Values estimated by a neural network for possibly hypothetical materials (not simulated directly)

tetragonal Zn₂Fe₃Co₃Si₄ [P4/mmm]
functional: ML-DFT-r2SCAN
⟨ε_2^inter⟩ (800–2500 nm): 29

orthorhombic ScCu₃Ga [Cmcm]
functional: ML-DFT-r2SCAN
⟨ε_2^inter⟩ (800–2500 nm): 43

NiIr2 [P-3m1]
functional: ML-DFT-r2SCAN
⟨ε_2^inter⟩ (800–2500 nm): 87

hexagonal Sr₂Ni₂Pd [P6/mmm]
functional: ML-DFT-r2SCAN
⟨ε_2^inter⟩ (800–2500 nm): 25